Surrogate-model predictions

estimated r2SCAN predicts that La migration by the interstitial mechanism in C (space group Fd-3m) (diamond-cubic, charge +1) has a migration barrier of 3.2 eV.